crystal & space group & functional & remark & result \\
\hline
Cu$_{2}$WS$_{4}$ (001) [I$\bar{4}$2m] contacted by Mo$_{3}$Ge (100) [Pm$\bar{3}$n] & - & ML-r2SCAN+rVV10 with HSE06 band edges & this method failed a lab check & Φ$_{Bn}$ 0.80 eV \\
La$_{2}$Mg$_{5}$In$_{3}$ & Ibam & ML-r²SCAN & - & formation enthalpy -0.37 eV atom⁻¹ \\
P-31m CaSb2O6(11-20) on P42/mnm MgH2(110) & - & ML-r2SCAN+rVV10 & this method failed a lab check & W$_{sep}$ 1.87 J m⁻² \\
crystalline HfNbN$_{2}$ gate on a-HfO$_{2}$, with 4.5 interfacial O atoms per nm² & - & ML-r²SCAN & a learned potential made the glass & work of separation W$_{sep}$ without relaxation 5.12 J m⁻² \\